Values estimated by a neural network for known or invented materials.

| Formula | Theory | Remark | Formation energy per atom (E_form) [eV per atom] |
|---|---|---|---|
| a-B0.68Si0.32O1.29N0.25 | ML-r2SCAN+rVV10 | a learned potential made the glass | -2.35 |
| amorphous Ga71Ba22Co7 oxide | ML-r2SCAN+rVV10 | a learned potential made the glass | -2.26 |
| amorphous P42Si31Sn27 oxide | ML-r2SCAN+rVV10 | a learned potential made the glass | -2.34 |
| a-Te72Zn28 | ML-DFT (r2SCAN) | a learned potential made the glass | -0.16 |
| a-Al0.83Si0.17O1.27N0.21 | ML-r2SCAN+rVV10 | a learned potential made the glass | -2.87 |
| amorphous GeO2/La2O3-doped SiO2 (4.1 mol% GeO2 and 3.1 mol% La2O3) | ML-r2SCAN+rVV10 | a learned potential made the glass | -2.97 |
| W68Ni19Pt13 metallic glass | ML-DFT (r2SCAN) | a learned potential made the glass | 0.22 |
| a-TiO2-Ta2O5-SiO2 (27.2 mol% SiO2 and 23.5 mol% Ta2O5, balance TiO2) | ML-r2SCAN+rVV10 | a learned potential made the glass | -3.10 |